According to ML-r2SCAN, HfSi on amorphous ZrO2 (remark: a learned potential made the glass; this method failed a lab check) has an effective work function (EWF) of 3.77 eV.
At the ML-r2SCAN level, FeRu on amorphous HfO2 (remark: a learned potential made the glass; this method failed a lab check) shows an effective work function (EWF) of 4.32 eV.
According to ML-r2SCAN, crystalline Ru3Hf deposited on a-Al2O3, interfacial oxygen 2 nm⁻² (remark: a learned potential made the glass; this method failed a lab check) has an effective work function (EWF) of 4.39 eV.
According to ML-r2SCAN, Bi3Co on amorphous ZrO2 (remark: a learned potential made the glass; this method failed a lab check) has an effective work function (EWF) of 4.37 eV.